Estimates for ideal, clean interfaces

- Ba3V2O8(0001) (R-3m) covered by ZnSnF6(01-12) (R-3): ML-predicted r2SCAN+rVV10 work of separation 0.4 J/m²
- BaMgF4(010) (Cmc21) covered by AlInP2(100) (P-4m2) [zincblende (110)]: ML-predicted r2SCAN+rVV10 work of separation 1 J/m²
- KAuO2(010) (Pmmm) covered by TaGe2(0001) (P6222): ML-predicted r2SCAN+rVV10 (remark: this method failed a lab check: work of separation) work of separation 0.4 J/m²
- PbClF(001) (P4/nmm) covered by MgO(100) (Fm-3m): ML-predicted r2SCAN+rVV10 work of separation 0.4 J/m²
- Ga2AsP(100) (P-4m2) [zincblende (110)] covered by GaN(11-20) (P63mc): ML-predicted r2SCAN+rVV10 work of separation 1.4 J/m²
- Pmmn RuB2(100) on Pnnm CrB4(100): ML-predicted r2SCAN+rVV10 work of separation 4.2 J/m²
- Ga(111) (Cmce) covered by Ag(110) (Fm-3m): ML-predicted r2SCAN+rVV10 work of separation 1.8 J/m²
- GeO2(10-10) (P3121) covered by SrZnO2(001) (Pnma): ML-predicted r2SCAN+rVV10 work of separation 2.7 J/m²
- P2/c ScNbO4(110) on Fm-3m LiCl(100): ML-predicted r2SCAN+rVV10 work of separation 0.4 J/m²
- BiVO4(010) (Pbcn) covered by Nb3Te(110) (Pm-3n): ML-predicted r2SCAN+rVV10 (remark: this method failed a lab check: work of separation) work of separation 2.7 J/m²
- BaAg2(011) (Imma) covered by Ti(10-10) (P63/mmc): ML-predicted r2SCAN+rVV10 work of separation 2.1 J/m²
- Pm-3n Nb3Sn(100) on P4/mmm Ba2Nb5O9(001): ML-predicted r2SCAN+rVV10 work of separation 1.9 J/m²
- TiN(001) in contact with CaTiO3(100): ML-predicted r2SCAN+rVV10 (remark: this method failed a lab check: a work of adhesion's change between two substrates) work of separation 1.3 J/m²
- HoN(100) (Fm-3m) covered by Mo2C(111) (Pbcn): ML-predicted r2SCAN+rVV10 (remark: this method failed a lab check: work of separation) work of separation 2.8 J/m²
- Hf(0001) in contact with Li2O(111): ML-predicted r2SCAN+rVV10 (remark: this method failed a lab check: a work of adhesion's change between two substrates) work of separation 0.9 J/m²
- CaO(100) (Fm-3m) covered by K(100) (Im-3m): ML-predicted r2SCAN+rVV10 (remark: this method failed a lab check: work of separation) work of separation 0.2 J/m²